Calculated results with some random noise added

| Formula | Space group | Case | Functional | Remark | Result |
|---|---|---|---|---|---|
| monoclinic HfO2 | P21/c | C on O's site next to W on Hf's site | approximate DFT-HSE06 | some electrons of C_O–W_Hf(-4) may be the host's own; C_O–W_Hf can rearrange into a lower defect | binding energy (C_{O}[2-] + W_{Hf}[-] + e⁻ ⇌ (C_{O}-W_{Hf})[4-], energy released on pairing) -0.34 eV |
| monoclinic zirconium dioxide | P21/c | complex formed by a carbon substitutional on oxygen and a strontium substitutional on zirconium (C_{O}–Sr_{Zr}) | approximate DFT-HSE06 | C_O–Sr_Zr(+4) is lower with its parts further apart; the host may rearrange around C_O–Sr_Zr(+4); C_O–Sr_Zr(+4) may not be converged | transition level ε(4+/2+) measured from the VBM 2.51 eV |
| diamond cubic Si | Fd-3m | Sn on Si's site next to a vacancy of Si | approximate DFT-HSE06 | - | binding energy (EF = Ev + Eg/2, energy released on pairing) 0.87 eV |
| 4H-silicon carbide | - | complex formed by a gallium substitutional on silicon and a nitrogen substitutional on carbon (Ga_{Si}–N_{C}) | approximate DFT-HSE06 | - | binding energy (neutral defects, energy released on pairing) 4.2 eV |
| α-gallium(III) nitride | - | complex formed by an arsenic substitutional on nitrogen and a gallium interstitial (As_{N}–Ga_{i}) | approximate DFT-HSE06 | - | transition level ε(3+/+) measured from the VBM 2.2 eV |
| rocksalt magnesia | - | oxygen divacancy (V_{O}–V_{O}) | approximate DFT-HSE06 | - | binding energy (p-type limit, EF = Ev, energy released on pairing) -1.47 eV |
| diamond-cubic germanium | Fd-3m | complex formed by substitutional bismuth and substitutional sulfur (Bi_{Ge}–S_{Ge}) | approximate DFT-HSE06 | - | transition level ε(+/-) measured from the VBM 1.02 eV |
| θ-aluminum oxide | C2/m | magnesium substitutional on aluminum (Mg_{Al}) | approximate DFT-HSE06 | - | transition level ε(0/-) measured from the VBM 0.58 eV |